Surrogate-model predictions

The nearest-neighbour pair of the Si monovacancy and a single P atom replacing C in 4H-SiC was studied in surrogate HSE06 (remark: shallow levels aren't counted), where its energy of the -1/-2 transition above the valence band top equals 2.39 eV.